# Neural-network predictions for known or invented materials (not calculations)

With ML-r2SCAN+rVV10, we obtain for glassy Sn23.7Ge5.8Hf2.7Zn1.7O66.1 (remark: a learned potential made the glass) a mass per unit volume of 6.42 g/cm^3.

With ML-r2SCAN+rVV10, we obtain for amorphous Sr32B25Ti22P21 oxynitride with 12% N (remark: a learned potential made the glass) a mass per unit volume of 3.51 g/cm^3.

Calculations on Ge-doped In2O3 glass (4 cation % Ge) with ML-r2SCAN+rVV10 (remark: a learned potential made the glass) yield a mass per unit volume of 6.81 g/cm^3.

Calculations on glassy Si–Al–B–Zr–O–N (14.9 at.% Si, 14.9 at.% Al, 7.9 at.% B, 3.7 at.% Zr, 32.2 at.% O and 26.3 at.% N) with ML-r2SCAN+rVV10 (remark: a learned potential made the glass) yield a mass per unit volume of 3.07 g/cm^3.

With ML-r2SCAN+rVV10, we obtain for glassy La22.9Ti9.5Y5.7O61.9 (remark: a learned potential made the glass) a mass per unit volume of 5.64 g/cm^3.

Calculations on glassy AsSbSe (atomic ratio As:Sb:Se = 5:74:21) with ML-r2SCAN+rVV10 (remark: a learned potential made the glass) yield a mass per unit volume of 5.91 g/cm^3.

Calculations on amorphous Hf55Ta29Al16 oxide with ML-r2SCAN+rVV10 (remark: a learned potential made the glass) yield a mass per unit volume of 8.24 g/cm^3.

Calculations on amorphous Si66Zr19La15 oxynitride with 48% N with ML-r2SCAN+rVV10 (remark: a learned potential made the glass) yield a mass per unit volume of 4.05 g/cm^3.

Calculations on glassy Al–Ba–B–O–N (34.4 at.% Al, 10.2 at.% Ba, 1.9 at.% B, 31 at.% O and 22.5 at.% N) with ML-r2SCAN+rVV10 (remark: a learned potential made the glass) yield a mass per unit volume of 3.79 g/cm^3.

With ML-r2SCAN+rVV10, we obtain for amorphous Ti72Nb24Ta4 oxide (remark: a learned potential made the glass) a mass per unit volume of 4.32 g/cm^3.

Calculations on glassy Mg21.5Zr19O59.5 with ML-r2SCAN+rVV10 (remark: a learned potential made the glass) yield a mass per unit volume of 4.44 g/cm^3.

Calculations on glassy Al–Mg–O–N (39.8 at.% Al, 3 at.% Mg, 46.4 at.% O and 10.9 at.% N) with ML-r2SCAN+rVV10 (remark: a learned potential made the glass) yield a mass per unit volume of 3.09 g/cm^3.

With ML-DFT-r2SCAN, we obtain for glassy NiScS (atomic ratio Ni:Sc:S = 12:7:81) (remark: a learned potential made the glass) a mass per unit volume of 2.54 g/cm^3.

With ML-r2SCAN+rVV10, we obtain for glassy BaGeAsTe (atomic ratio Ba:Ge:As:Te = 11:31:32:26) (remark: a learned potential made the glass) a mass per unit volume of 5.22 g/cm^3.

Calculations on glassy Si–B–Ba–O–N (34.2 at.% Si, 4.1 at.% B, 2.4 at.% Ba, 24.3 at.% O and 35 at.% N) with ML-r2SCAN+rVV10 (remark: a learned potential made the glass) yield a mass per unit volume of 2.92 g/cm^3.

With ML-r2SCAN+rVV10, we obtain for glassy BiSiSbSe (atomic ratio Bi:Si:Sb:Se = 4:6:2:88) (remark: a learned potential made the glass) a mass per unit volume of 4.26 g/cm^3.

With ML-r2SCAN+rVV10, we obtain for glassy InSe (atomic ratio In:Se = 46:54) (remark: a learned potential made the glass) a mass per unit volume of 5.82 g/cm^3.

Calculations on amorphous Hf88Ag12 oxynitride with 48% N with ML-r2SCAN+rVV10 (remark: a learned potential made the glass) yield a mass per unit volume of 10.01 g/cm^3.

Calculations on glassy Hf27.9B6.5O65.6 with ML-r2SCAN+rVV10 (remark: a learned potential made the glass) yield a mass per unit volume of 8.43 g/cm^3.

With ML-r2SCAN+rVV10, we obtain for melt-quenched amorphous WAsSb (atomic ratio W:As:Sb = 87:8:5) (remark: a learned potential made the glass) a mass per unit volume of 16.41 g/cm^3.

With ML-r2SCAN+rVV10, we obtain for amorphous As20Sb25P22Te33 (remark: a learned potential made the glass) a mass per unit volume of 5.29 g/cm^3.

With ML-r2SCAN+rVV10, we obtain for amorphous Ta49Ti44Lu7 oxide (remark: a learned potential made the glass) a mass per unit volume of 6.38 g/cm^3.

With ML-r2SCAN+rVV10, we obtain for glassy InGeSeS (atomic ratio In:Ge:Se:S = 7:24:30:39) (remark: a learned potential made the glass) a mass per unit volume of 3.57 g/cm^3.

With ML-DFT-r2SCAN, we obtain for melt-quenched amorphous MoNiP (atomic ratio Mo:Ni:P = 63:19:18) (remark: a learned potential made the glass) a mass per unit volume of 9.03 g/cm^3.

Calculations on amorphous Bi57Pb43 oxide with ML-r2SCAN+rVV10 (remark: a learned potential made the glass) yield a mass per unit volume of 8.23 g/cm^3.

With ML-r2SCAN+rVV10, we obtain for glassy Si–Al–O–N (22.5 at.% Si, 17 at.% Al, 40.5 at.% O and 20 at.% N) (remark: a learned potential made the glass) a mass per unit volume of 2.86 g/cm^3.

Calculations on silicon-antimony-tellurium glass (30 at.% Si, 54 at.% Sb and 16 at.% Te) with ML-r2SCAN+rVV10 (remark: a learned potential made the glass) yield a mass per unit volume of 5.18 g/cm^3.

With ML-r2SCAN+rVV10, we obtain for glassy Ge11.4Hf8.3Zr7.6Sc7.3O65.5 (remark: a learned potential made the glass) a mass per unit volume of 5.78 g/cm^3.

With ML-r2SCAN+rVV10, we obtain for glassy Zr18.4La12.5P3.8O65.2 (remark: a learned potential made the glass) a mass per unit volume of 5.48 g/cm^3.

Calculations on amorphous Y35B35Si16Al14 oxynitride with 5% N with ML-r2SCAN+rVV10 (remark: a learned potential made the glass) yield a mass per unit volume of 3.60 g/cm^3.

With ML-r2SCAN+rVV10, we obtain for glassy Hf–Ca–Al–Sr–O–N (22 at.% Hf, 8.9 at.% Ca, 5.3 at.% Al, 4.5 at.% Sr, 47.5 at.% O and 11.9 at.% N) (remark: a learned potential made the glass) a mass per unit volume of 6.87 g/cm^3.

Calculations on amorphous Hf49Si31Ta20 oxide with ML-r2SCAN+rVV10 (remark: a learned potential made the glass) yield a mass per unit volume of 6.68 g/cm^3.